formula; space group; method; result
Au2Cs3Lu3O17S4; R3m, No. 160; ML-r2SCAN; hole mass 9.4 m_0
I6Sn2Ta; C2/m, No. 12; ML-r2SCAN+U+rVV10; hole mass 2.11 m_0
BrF16NO5Ti16; P1, No. 1; ML-r2SCAN+rVV10; hole mass 11.4 m_0
GaO2; P-4b2, No. 117; ML-r2SCAN+rVV10, without spin-orbit coupling, averaged at 300 K, over all directions; avg. mh* 3.3 m_0
O4Sn2V; Pnma, No. 62; ML-r2SCAN+U; hole mass 3.3 m_0
C9H9BrO3S; P-1, No. 2; ML-r2SCAN+rVV10; hole mass 6.8 m_0
BeF7GaNa2; C2/c, No. 15; ML-r2SCAN; hole mass 16.2 m_0
O4Rb3Ta; I4/mmm, No. 139; ML-r2SCAN; hole mass 3.7 m_0
Ca6Co5O15; C2, No. 5; ML-r2SCAN+U; hole mass 11.9 m_0
K2Ni2O7Si2; P-31m, No. 162; ML-r2SCAN; hole mass 6.6 m_0
Sr2CeH8; Immm; ML-r2SCAN; hole mass 1.02 m_0
C7H6ClN5; P2_1/c, No. 14; ML-r2SCAN+rVV10; hole mass 7.3 m_0
NaAg2SbW2Se4S4; I-42m; ML-r2SCAN; hole mass 1.63 m_0
K2MnO2(NH2)2; P21/c; ML-r2SCAN; hole mass 11.1 m_0
BaBPS4; Pnma; ML-r2SCAN+rVV10; hole mass 1.56 m_0
As2TeS2; P-1; ML-r2SCAN+rVV10; hole mass 0.94 m_0